# Estimates from a network trained on simulations for possibly hypothetical materials

ML-r2SCAN+rVV10 gives tetragonal Zr<sub>2</sub>SnO<sub>5</sub> (P4/mmm, #123) (remark: without LO-TO splitting) a top optical phonon of 706 cm⁻¹.
ML-r2SCAN predicts that SrVCuSbF14 (P-3m1) (remark: without LO-TO splitting) has a top optical phonon of 717 cm⁻¹.
ML-r2SCAN predicts that triclinic CaSi(PO<sub>4</sub>)<sub>2</sub> (P1, #1) (remark: without LO-TO splitting) has a top optical phonon of 1231 cm⁻¹.
ML-r2SCAN+U predicts that triclinic Ca<sub>2</sub>Co(SeO<sub>4</sub>)<sub>2</sub>·2H<sub>2</sub>O (P-1, #2) (remark: without LO-TO splitting) has a top optical phonon of 3708 cm⁻¹.